Rough figures, taken from calculations and perturbed at random

Q: What does approximate HSE06 give for the Ga_Si-Mg_Si complex in α-quartz SiO2?
A: The stabilization energy of the pair in Ga_Si(-1) + Mg_Si(-1) → Ga_Si–Mg_Si(-2) is -0.46 eV.

Q: What does approximate HSE06 give for a Cl_O substitution beside calcium at an aluminum site in α-Al2O3?
A: The fixed-charge binding energy for Ca_Al(0) + Cl_O(+1) → Ca_Al–Cl_O(+1) is 0.43 eV.

Q: What does approximate HSE06 give for a nearest-neighbor pair of W on the Hf site and Mg replacing a Hf atom in monoclinic HfO2?
A: The association energy for Mg_Hf(-2) + W_Hf(-1) → Mg_Hf–W_Hf(-3) is -0.03 eV.

Q: What does approximate HSE06 give for the B_Si substitutional defect with the H interstitial as its nearest neighbour in β-Si3N4?
A: The energy released by the reaction B_Si(-1) + H_i(-1) → B_Si–H_i(-2) is -0.36 eV.

Q: What does approximate HSE06 give for a complex of molybdenum in place of one tungsten atom and nitrogen in place of one sulfur atom in bulk 2H-WS2?
A: The stabilization energy of the pair in Mo_W(0) + N_S(-1) → Mo_W–N_S(-1) is 0.06 eV.

Task: estimate the approximate HSE06 result for a complex of interstitial F and a F_i interstitial in fluorite CaF2.
Answer: fixed-charge binding energy for F_i(0) + F_i(0) → F_i–F_i(0) -0.14 eV

Task: estimate the approximate HSE06 result for Zr on Sc's site next to a vacancy of Sc in bixbyite Sc2O3.
Answer: binding energy (positive if they attract) (Zr_Sc(+1) + v_Sc(-3) → Zr_Sc–v_Sc(-2)) 0.73 eV

Q: What does approximate HSE06 give for the Be-on-Ga substitution adjacent to an interstitial Ga atom in β-Ga2O3 (remark: Be_Ga–Ga_i(+2) has rearranged away from the named sites)?
A: The reaction energy gain for Be_Ga(-1) + Ga_i(+3) → Be_Ga–Ga_i(+2) is 2.89 eV.

Q: What does approximate HSE06 give for Ca on the Ga sublattice with one Al atom in place of a host Ga atom as its nearest neighbour in wurtzite GaN?
A: The binding energy (positive if they attract) (Al_Ga(0) + Ca_Ga(0) → Al_Ga–Ca_Ga(0)) is -0.11 eV.

Task: estimate the approximate HSE06 result for In in place of one Si atom next to an O atom at an interstitial site in silicon.
Answer: binding energy when E_F lies at the conduction band's bottom 0.06 eV

Task: estimate the approximate HSE06 result for a nearest-neighbor pair of a missing O atom and an Y atom occupying a Hf site in HfZrO4 in Pc (an ordered alloy).
Answer: equilibrium binding energy at mid-gap 0.86 eV

Q: What does approximate HSE06 give for an interstitial F atom and the B_C substitutional defect on neighbouring sites in 4H-SiC (remark: B_C–F_i(+4) may not be converged)?
A: The stabilization energy of the pair in B_C(+1) + F_i(+1) + 2 h⁺ → B_C–F_i(+4) is 2.9 eV.

Q: What does approximate HSE06 give for Cl occupying one O site adjacent to a single Ca atom replacing Zr in monoclinic ZrO2?
A: The binding energy associated with Ca_Zr(-2) + Cl_O(0) → Ca_Zr–Cl_O(-2) is 0.56 eV.

Q: What does approximate HSE06 give for B at a site normally held by Ge directly beside a single O interstitial in zinc-blende SiGe (an ordered alloy)?
A: The binding energy (positive if they attract) (between neutral defects) is 0.52 eV.

Task: estimate the approximate HSE06 result for N on the O sublattice with the Mg-on-Ti substitution as its nearest neighbour in anatase TiO2 (remark: Mg_Ti–N_O(+5) has rearranged away from the named sites; Mg_Ti–N_O(+5) may not be converged; the host may rearrange around N_O(+7); N_O(+7) may not be converged).
Answer: energy gain upon Mg_Ti(-2) + N_O(+7) → Mg_Ti–N_O(+5) 2.54 eV

Q: What does approximate HSE06 give for the Mg_Al-Mg_Al complex in wurtzite AlN in P63mc?
A: The fixed-charge binding energy for Mg_Al(0) + Mg_Al(0) + h⁺ → Mg_Al–Mg_Al(+1) is 0.07 eV.

Task: estimate the approximate HSE06 result for the first-neighbour pair formed by one Sn atom in place of a host Ga atom and an empty In lattice site in InGaZnO4 in P2/m (an ordered alloy) (remark: Sn_Ga–v_In(-2) can rearrange into a lower defect; Sn_Ga–v_In can rearrange into a lower defect).
Answer: binding energy (positive if they attract) (Fermi level at the conduction band's bottom) 0.99 eV